{"compound": "YCuS2(100) with a TiGa3(001) overlayer", "method": "ML-r2SCAN+rVV10", "remark": "this method failed a lab check", "work per unit area to separate the interface into two free surfaces [J/m2]": 1.2}
{"compound": "Gd3Ga4Bi5Te5", "space_group": "No. 147", "system": "one gadolinium and one tellurium atom with their lattice sites swapped, charge: 0", "method": "ML-r2SCAN+rVV10", "energy cost of swapping two nearby atoms [eV]": 3.4}
{"compound": "TaBeGe", "space_group": "P-6m2", "system": "(10-11) surface", "method": "ML-BEEF-vdW, on RPBE's structures", "BEEF-vdW oxygen adsorption energy E_ads [eV]": -1.9}
{"compound": "LiBSe2", "space_group": "I-42d", "system": "(110) surface", "method": "ML-r2SCAN meta-GGA", "ionization energy [eV]": 5.7}
{"compound": "In5Ga5Sn", "space_group": "No. 187", "method": "ML-r2SCAN meta-GGA", "plasma frequency [eV]": 6.7}
{"compound": "ZrGeTe", "space_group": "No. 129", "system": "(001) facet", "method": "an ML model of the study of adsorption in HSE06 (starting from r2SCAN's structures)", "oxygen adsorption energy calculated with the HSE06 hybrid functional [eV]": 1.4}
{"compound": "CaYGaWO6", "space_group": "No. 1", "method": "ML-r2SCAN+U", "shear modulus μ [GPa]": 69}
{"compound": "non-crystalline Si18.2Mg11.6B8.9O61.3", "method": "ML-r2SCAN+rVV10", "remark": "a learned potential made the glass", "per-atom formation energy [eV per atom]": -2.9}
{"compound": "SnO2(100) with a LaGa2(0001) overlayer", "method": "ML-r2SCAN+rVV10 with HSE06 band edges", "remark": "this method failed a lab check", "n-type Schottky barrier height [eV]": -0.7}
{"compound": "As14H13BClF2N3O", "space_group": "No. 2", "method": "ML-HSE06 hybrid DFT", "predicted VBM–CBM gap [eV]": 2.3}
{"compound": "MgAuGa2", "space_group": "No. 123", "system": "(103) facet", "method": "ML-r2SCAN meta-GGA", "surface energy [J/m2]": 0.6}
{"compound": "RbTaO3", "space_group": "No. 12", "system": "F dopant on an O site (F_O), at the chemical potential limit most favorable to the defect", "method": "ML-r2SCAN with HSE06 band edges", "remark": "further charges may be stable", "formation energy with the Fermi level at midgap [eV]": -1.0}